# Properties predicted by machine learning for known or invented materials (not simulated directly)

Al7Ga9Cu14GeS32 (R3m) was studied in ML-DFT-r2SCAN, where its static relative permittivity equals 9.9.